Estimated by a model fitted to DFT

| crystal | case | method | result |
|---|---|---|---|
| monoclinic ZrO2 | extra Cu atom between lattice sites in the first coordination shell of F at an interstitial site | ML-predicted HSE06 | binding energy of the 0 complex 0.6 eV |
| A-La2O3 | Cl_O substitutional defect paired with K at a site normally held by La at nearest-neighbour distance | surrogate HSE06 | binding energy evaluated at mid-gap 0.72 eV |